Estimates, from a fitted model

For each compound: ML-estimated band gap [eV]; ML-estimated characteristic Debye temperature [kelvin]; ML-estimated thermal conductivity [W/m·K]; ML-estimated formation enthalpy [eV per atom]
P213 N0.98B0.02H3: 6.6 380 3.0 -0.25
Cu6As0.06Sn0.94WS8 (F-43m, No. 216): 1.5 260 2.1 -0.46
Ta1.3V0.7CoO6: 2.1 430 2.2 -2.5
Ag3SCl: 1.2 150 0.36 -0.29
Co3MgSe5: 0.71 290 2.1 -0.55
Ca1.94Sr0.06TaN3: 2.8 390 3.8 -1.4
Zn2SiGeP4: 2.0 440 20 -0.36
Sn2TlBr5: 3.0 130 0.41 -0.9